Crystal & Method & Remark & Result \\
\hline
Nb$_2$C (100)/WTe$_2$ (001) & ML-r2SCAN+rVV10 & this method failed a lab check & work of separation 1.5 J m-2 \\
LuVO$_4$ (100) covered by GaAs (110) & ML-r2SCAN+rVV10 with HSE06 band edges & - & band offset VBM(GaAs) − VBM(LuVO$_4$) 3.8 eV \\
Fm-3m MgO(100) on I-42d CuGaSe2(101) & ML-r2SCAN+rVV10 with HSE06 band edges & - & band offset VBM(MgO) − VBM(CuGaSe$_2$) -1.6 eV \\
Li$_2$S (111)/Ba$_2$CaWO$_6$ (001) & ML-r2SCAN+rVV10 & this method failed a lab check & work of separation 1.1 J m-2 \\